Machine-learning estimates, not calculations

Q: What does ML-predicted HSE06 hybrid DFT give for diffusion of the $\mathrm{Sn_{C}}$-$\mathrm{V_{C}}$ complex in 3C-silicon carbide (q = +2)?
A: The migration barrier is 6.6 eV.

Q: What does ML-predicted HSE06 hybrid DFT give for interstitial H next to interstitial N in rutile SnO2 (P42/mnm)?
A: The association energy (energy cost of separating the pair) for neutral defects is 2.06 eV.

Q: What does ML-HSE06 hybrid DFT give for the F interstitial neighboring Pd on a lattice site in silicon-I?
A: The association energy (energy cost of separating the pair) for ($\mathrm{Pd_{Si}}$–$\mathrm{F_{i}}$)$^{1+}$ from $\mathrm{Pd_{Si}}^{0}$ + $\mathrm{F_{i}}^{1+}$ is 0.81 eV.

Q: What does ML-HSE06 hybrid DFT give for the C interstitial neighboring a Sn dopant on a Si site in quartz (silica) (#154)?
A: The association energy (energy cost of separating the pair) for ($\mathrm{Sn_{Si}}$–$\mathrm{C_{i}}$)$^{2-}$ from $\mathrm{Sn_{Si}}^{0}$ + $\mathrm{C_{i}}^{2-}$ is 1.69 eV.

Q: What does ML-predicted HSE06 hybrid DFT give for the Ni interstitial neighboring a Si-site vacancy in zinc-blende Si$_{0.5}$Ge$_{0.5}$ (#216) (an ordered alloy)?
A: The association energy (energy cost of separating the pair) for ($\mathrm{V_{Si}}$–$\mathrm{Ni_{i}}$)$^{1-}$ from $\mathrm{V_{Si}}^{1-}$ + $\mathrm{Ni_{i}}^{0}$ is 1.16 eV.

Task: estimate the ML-predicted HSE06 hybrid DFT result for the C interstitial neighboring a Nb dopant on a Hf site in baddeleyite-type hafnium oxide (remark: shallow levels aren't counted).
Answer: transition level (3-/4-) above E$_{v}$ 5.6 eV

Q: What does ML-predicted HSE06 hybrid DFT give for a Ga-site vacancy neighboring a Mg dopant on a Ga site in zinc-blende gallium phosphide (#216) (remark: shallow levels aren't counted)?
A: The acceptor level (0/1-) above E$_{v}$ is 0.76 eV.

Q: What does ML-HSE06 hybrid DFT give for a Se dopant on a S site neighboring an Ag dopant on a Mo site in molybdenite (molybdenum disulfide) (#194)?
A: The association energy (energy cost of separating the pair) for ($\mathrm{Ag_{Mo}}$–$\mathrm{Se_{S}}$)$^{1-}$ from $\mathrm{Ag_{Mo}}^{1-}$ + $\mathrm{Se_{S}}^{0}$ is 0.11 eV.

Q: What does surrogate HSE06 hybrid DFT give for a vacancy of O next to interstitial vanadium (V, which isn't a vacancy) in beta-Ga2O3 (C2/m)?
A: The association energy (energy cost of separating the pair) for E$_{F}$ = E$_{v}$ + E$_{g}$/2 is -0.96 eV.

Q: What does ML-predicted HSE06 hybrid DFT give for a N-site vacancy neighboring a Mo dopant on a Ga site in wurtzite gallium nitride (#186) (remark: shallow levels aren't counted)?
A: The triple donor level (3+/2+) above E$_{v}$ is 0.85 eV.

Q: What does surrogate HSE06 hybrid DFT give for Ca on Mg's site next to Cu on Mg's site in MgO (Fm-3m)?
A: The association energy (energy cost of separating the pair) for E$_{F}$ = E$_{v}$ + E$_{g}$/2 is 0.11 eV.

Q: What does estimated HSE06 hybrid DFT give for Ti on Sc's site next to interstitial Li in cubic Sc2O3 (Ia-3) (remark: shallow levels aren't counted)?
A: The donor level (1+/0) above E$_{v}$ is 4.53 eV.

Q: What does estimated HSE06 hybrid DFT give for a Ti dopant on a Zn site neighboring an Al dopant on a Zn site in zinc-blende ZnTe (remark: shallow levels aren't counted)?
A: The double donor level (2+/1+) above E$_{v}$ is 0.48 eV.

Q: What does estimated HSE06 hybrid DFT give for In on Al's site next to Mn on Al's site in wurtzite AlN (P63mc) (remark: shallow levels aren't counted)?
A: The double donor level (2+/1+) above E$_{v}$ is 0.66 eV.

Task: estimate the ML-estimated HSE06 hybrid DFT result for a Zn dopant on a Zr site neighboring an In dopant on a Hf site in ordered Hf$_{0.5}$Zr$_{0.5}$O$_{2}$ (#7) (an ordered alloy) (remark: shallow levels aren't counted).
Answer: acceptor level (0/1-) above E$_{v}$ 0.94 eV

Q: What does estimated r2SCAN meta-GGA give for Sb migration by the interstitial mechanism in YOF (R-3m) (rhombohedral, charge -1)?
A: The migration barrier is 1.15 eV.